Note: every value here is a machine-learned estimate of the named method's result; none was calculated or measured. Some random noise has been added.

Estimated r2SCAN meta-GGA predicts the interfacial segregation energy for a substitutional Ge atom where Pd2Ge (Fe2P type) meets Si(111) (remark: an idealized interface) to be -0.2 eV.
Within the estimated r2SCAN meta-GGA approximation, the best-site segregation energy for a-SiO1.22N0.52 on Si(100) with an extra Al atom between lattice sites at the interface (remark: an idealized interface; a learned potential made the glass) takes the value about -2.0 eV.
Question: For B substituting for Ge at the interface of TaAl3 (relaxed from COD 4312726) on Ge(110) (remark: an idealized interface), what is the segregation energy (negative when the best interface site is more stable than a site inside the semiconductor) in estimated r2SCAN meta-GGA? Answer: about -0.03 eV.
The entry for a single Ti interstitial at the interface of SiGe(110) with an overlayer of IrSi (remark: an idealized interface) records the estimated r2SCAN meta-GGA segregation energy as about -2.3 eV.
For an extra Cr atom between lattice sites located at the Si(111)/Ca boundary (remark: an idealized interface), we find the estimated r2SCAN meta-GGA energy of segregation (dopant at the optimal interface site minus dopant in the semiconductor) to be -1.10 eV.
The entry for a substitutional Al atom at the interface of Si(110) with an overlayer of PdSi (remark: an idealized interface) records the estimated r2SCAN meta-GGA best-site segregation energy (interface minus semiconductor interior) as about -0.91 eV.
Density functional theory with estimated r2SCAN meta-GGA puts the segregation energy per atom (most stable interface position minus a position inside the semiconductor) for an extra F atom between lattice sites at the boundary between Ge(100) and a film of CoSi2 (remark: an idealized interface) at -1.8 eV.
The short answer is that the estimated r2SCAN meta-GGA segregation energy (final minus initial energy as the dopant leaves the semiconductor interior for the best interface site) for the a-Si0.9Ge0.1O2/Si(100) interface with one Sn atom in place of a host Si atom (remark: an idealized interface; a learned potential made the glass) is about -0.6 eV.
With exchange and correlation described by estimated r2SCAN meta-GGA, the segregation energy (minimum dopant energy over interface sites minus its energy within the semiconductor) for one Ti atom in an interstitial position at the plane of contact between Ir and Si(100) (remark: an idealized interface) is about -2.0 eV.
For an extra Pt atom between lattice sites at the junction of a-Sc0.9Si0.1O1.55 and Ge(100) (remark: an idealized interface; a learned potential made the glass), the segregation energy (dopant energy at the best interface site minus that inside the semiconductor) at the estimated r2SCAN meta-GGA level of theory is -1.0 eV.
Within the estimated r2SCAN meta-GGA approximation, the bulk-to-interface segregation energy for an extra Pt atom between lattice sites placed at the Hf-on-Si(110) interface (remark: an idealized interface) takes the value -3.3 eV.
Within estimated r2SCAN meta-GGA, the bulk-to-interface segregation energy for one Mn atom in an interstitial position at an interface site in the a-Ga0.7La0.3O1.5/Si(100) stack (remark: an idealized interface; a learned potential made the glass) comes to about 0.16 eV.
For substitutional Sb on the Ge site where Yb (fcc) meets Ge(110) (remark: an idealized interface), we find the estimated r2SCAN meta-GGA interface segregation energy to be about -1.4 eV.
Turning to an interface between HfGe and Si(100) containing a single P atom replacing Si (remark: an idealized interface), the estimated r2SCAN meta-GGA dopant segregation energy amounts to about -0.6 eV.
Evaluating the segregation energy (best interface site versus semiconductor bulk, negative values favour pile-up) for the C interstitial at the interface of Yb3Ge5 on Si(111) (remark: an idealized interface) with estimated r2SCAN meta-GGA gives -1.5 eV.
